Compound, Symmetry, Case, Method, Remark, Result
amorphous Al78Mo11Si11 oxide, -, -, ML-r2SCAN with HSE06's shift, a learned potential made the glass; this method failed a lab check, predicted Tauc optical gap 4.13 eV
amorphous Si₀.₉₃Mg₀.₀₇O₁.₉₃, -, -, an ML model of a learned potential, -, density 2.21 g cm⁻³
RaZrO₃, Pnma, V_{O}, ML-r2SCAN with HSE06 band edges, further charges may be stable, acceptor level (0/−1) above E_v 4.75 eV
amorphous Si₀.₇₅Hf₀.₁₇Ba₀.₀₈O₁.₉₂, -, -, ML-r²SCAN, a learned potential made the glass, static k value 6.22